Calculated results with some random noise added

We ran approximate HSE06 on the In_Hf–C_O pair in monoclinic hafnium oxide (remark: the host may rearrange around C_O–In_Hf(+2)) and found that its transition level above valence band (+3/+2) is 2.49 eV. When the H_i–Al_Si pair in low quartz (silica) is calculated with approximate HSE06 (remark: Al_Si–H_i(-2) is lower with its parts further apart), the binding energy (positive if they attract) (Al_Si(-1) + H_i(-1) → Al_Si–H_i(-2)) is -1.03 eV. We ran approximate HSE06 on the O_i–Al_Si pair in 4H-silicon carbide and found that its binding energy (positive if they attract) (Al_Si(-1) + O_i(+1) → Al_Si–O_i(0)) is 1.04 eV. We ran approximate HSE06 on Cr_i migration in ordered ferroelectric Hf0.5Zr0.5O2 (charge state +3, unpaired electrons: 3) and found that its migration barrier (along [1 0 0]) is 3.67 eV. We ran approximate HSE06 on the Mn_Ga–B_Ga pair in gallium nitride and found that its transition level above valence band (+2/+1) is 0.5 eV. We ran approximate HSE06 on the Zn_Cu–Na_Cu pair in cuprite (cuprous oxide) and found that its binding energy (positive if they attract) (Na_Cu(0) + Zn_Cu(-1) → Na_Cu–Zn_Cu(-1)) is 0.25 eV. When As on C's site next to Mg on C's site in C (Fd-3m) is calculated with approximate HSE06, the binding energy (positive if they attract) (As_C(+1) + Mg_C(-1) → As_C–Mg_C(0)) is 2.09 eV. When Cl_i migration in hexagonal lanthanum oxide (charge state -1) is calculated with approximate HSE06 (remark: In r2SCAN a form with the displaced host atom further from the guest, or the host further rearranged, lies up to 0.4 eV below the lowest compact form), the migration barrier (within the (0 0 1) plane) is 0.96 eV. When Hf on Si's site next to Mg on Si's site in β-Si3N4 (P63/m) is calculated with approximate HSE06, the transition level above valence band (-1/-2) is 1.73 eV. When the Sc_Zr–Ca_Zr pair in monoclinic zirconia is calculated with approximate HSE06, the binding energy (positive if they attract) (Ca_Zr(-2) + Sc_Zr(-1) → Ca_Zr–Sc_Zr(-3)) is -0.23 eV. We ran approximate HSE06 on the Zr_Al–Zn_Al pair in α-alumina (remark: Zn_Al–Zr_Al(-3) has rearranged away from the named sites; some electrons of Zn_Al–Zr_Al(-3) may be the host's own) and found that its transition level above valence band (-1/-3) is 7.89 eV. We ran approximate HSE06 on the S_N–C_N pair in aluminum nitride and found that its transition level above valence band (+2/+1) is 0.04 eV.